## trigonal AlPO$_4$(10$\bar{1}$0)/cubic Al(100) junction
ML-r2SCAN+rVV10 results
remark: this method failed a lab check
work per unit area to separate the interface into two free surfaces: 0.61 J/m2

## cubic Ag(100)/hexagonal AlN(11$\bar{2}$0) junction
ML-r2SCAN+rVV10 results
remark: this method failed a lab check
work per unit area to separate the interface into two free surfaces: 1.16 J/m2